ML estimates (not calculations):

MgEr/GaN (000-1) / ML-DFT (r2SCAN) / interface energy: -1.38 J/m²
rhombohedral GaBO3 (10-11) with a hexagonal LaSeF (10-10) overlayer / ML-r2SCAN+rVV10 (remark: this method failed a lab check) / work of separation: 0.89 J/m²
RbNaThBr6 (P-31c) / ML-hybrid DFT (HSE06) / estimated band gap: 5.66 eV
β-Al1.25In0.25Ga0.5O3/β-Ga1.25Al0.75O3 on β-Al0.25Ga1.75O3(010) / an ML model of a dielectric-dependent hybrid + spin-orbit coupling (remark: this method failed a lab check) / electron barrier from the first layer into the second: 0.05 eV
CsAg2AlF6 (R-3) / ML-DFT (r2SCAN) / hole mass: 22.1 m_e
Y0.5Bi0.5LuO3/BaZrO3 on BaZrO3(001) / an ML model of a dielectric-dependent hybrid + spin-orbit coupling (remark: this method failed a lab check) / electron barrier from the first layer into the second: -0.07 eV
Li3LaTi2Nb2O12 (Pn-3) / ML-hybrid DFT (HSE06) (remark: without LO-TO splitting) / highest zone-center phonon frequency: 870 cm⁻¹
GeTe2F5 (C2/m) / ML-r2SCAN+rVV10 / bulk modulus: 30.2 GPa
amorphous SiO2–HfO2 dielectric stack incorporating a layer of Ba–In–O with cation fractions of 75% Ba and 25% In / ML-DFT (r2SCAN) (remark: a learned potential made the glass; this method failed a lab check; the HfO2 is largely crystalline) / threshold shift: -1.149 V
Zn6Cd9As5I5Br10 (Pm) / ML-r2SCAN+rVV10 / bulk modulus: 22.8 GPa
SrNH (Pnma), La on Sr's site, in the growth that favours it most / ML-r2SCAN with HSE06 band edges (remark: further charges may be stable) / formation energy with Fermi level in mid gap: -0.02 eV
Rb2GaF5 (P4/mmm) / ML-DFT (r2SCAN) / hole mass: 7.0 m_e
Ta9AsO25 (I-4) / ML-r2SCAN+U / static dielectric constant: 37.7
Mg9Ge10Ir9 (R-3) / ML-DFT (r2SCAN) (remark: without LO-TO splitting) / highest zone-center phonon frequency: 318 cm⁻¹
MgZnAsF7 (P2_1/c) / ML-DFT (r2SCAN) / formation energy: -2.77 eV per atom
NaAu(SO4)2 (P1) / ML-DFT (r2SCAN) / mean electron effective mass: 10.5 electron masses
InTi4S8 (P6_3/mmc) / ML-hybrid DFT (HSE06) / estimated band gap: 0.00 eV
La2HfO5 (P21/c), (102) surface, from the bulk band edges / ML-DFT (r2SCAN) / ionization potential: 5.90 eV
SnGe7Te8 (R3m), Dy on Sn's site, in the growth that favours it most / ML-r2SCAN+rVV10 with HSE06 band edges (remark: further charges may be stable) / formation energy with Fermi level in mid gap: 1.12 eV
Co3Ni3Ir (Pc) / ML-DFT (r2SCAN) / plasma frequency: 4.38 eV
LaZn2BiAs2O9 (R-3) / ML-DFT (r2SCAN) / hole mass: 2.81 m_e
NaNiAsO4 (Cmcm), temperature: 300 K / ML-r2SCAN+U / isotopically pure lattice thermal conductivity: 5.0 W/(m K)
Ag4Cu3F10 (Immm), (001) surface plane, from the bulk band edges / ML-hybrid DFT (HSE06) / ionization potential: 7.25 eV
ordered GeSe0.25S0.75 (P-1) / ML-DFT (r2SCAN) / electronic permittivity by r2SCAN: 11.2